Estimates for ideal, clean interfaces

At the estimated r2SCAN+rVV10 level, I41/a BaWO4(001) on I4/mmm Ca2ZnN2(001) shows a W_sep of 0.63 J/m^2. At the estimated r2SCAN+rVV10 level, I4/mmm SrO2 (001) covered by Fm-3m Al (111) (remark: this method failed a lab check: work of separation) shows a W_sep of 5.92 J/m^2. According to estimated r2SCAN+rVV10, Cmcm YGe (001) covered by P4/mbm Nb3B2 (111) has a W_sep of 2.83 J/m^2. According to estimated r2SCAN+rVV10, I-42d MgGeAs2 (100) covered by Fm-3m ThN (100) (remark: this method failed a lab check: work of separation) has a W_sep of 1.82 J/m^2.